Properties predicted by machine learning (not calculations)

| Compound | Symmetry | System | Method | Remark | Result |
|---|---|---|---|---|---|
| Th₂CSe | R3̄m | - | ML-HSE06 hybrid DFT | - | predicted band gap 0.00 eV |
| In₀.₁₂₅Ga₀.₈₇₅As/GaAs₀.₅₆₂₅Sb₀.₄₃₇₅ interface, strained to InP (001) | - | - | ML-HSE06 with spin–orbit coupling | this method failed a lab check | hole barrier from the first layer into the second -0.22 eV |
| Ba₀.₅Sr₀.₅Hf₀.₂₅Sn₀.₇₅O₃/CaZr₀.₅Ti₀.₅O₃ interface, strained to SrSnO₃ (001) | - | - | an ML model of a dielectric-dependent hybrid with spin–orbit coupling | this method failed a lab check | electron barrier from the first layer into the second 0.01 eV |
| TlK₂In₃O₆ | P3̄m1 | (101̄4) surface plane | an ML model of the study of adsorption in HSE06 (starting from r2SCAN's structures) | - | adsorption energy of H by HSE06 -0.41 eV |
| NiPd₂Co₂Au | P4/mmm | - | ML-r2SCAN meta-GGA | - | predicted band gap 0.00 eV |
| Zr₄AlZn₂Si | I4/mcm | (100) surface plane | ML-r2SCAN meta-GGA | - | surface energy 1.89 J/m2 |
| 1L WSi₂N₄ in contact with Cu(100) | - | - | ML-r2SCAN+rVV10 with HSE06 band edges | this method failed a lab check | electron barrier 0.69 eV |
| AgH₂PTe₄ | P6̄m2 | (0001) surface plane | ML-r2SCAN+rVV10 | - | surface energy 0.18 J/m2 |
| MgNiIr₂ | P4/mmm | - | ML-r2SCAN meta-GGA | - | plasma frequency 5.87 eV |
| C40 TaGe₂(101̄0)/cubic Ge(100) | - | - | ML-r2SCAN+rVV10 with HSE06 band edges | this method failed a lab check | electron barrier 0.67 eV |
| manganese (Mn) | R3̄m | - | ML-r2SCAN+D4 | - | shear modulus 52 GPa |
| Si/In₀.₅Al₀.₅P interface, strained to Ge (110) | - | - | ML-HSE06 with spin–orbit coupling | this method failed a lab check | hole barrier from the first layer into the second 0.61 eV |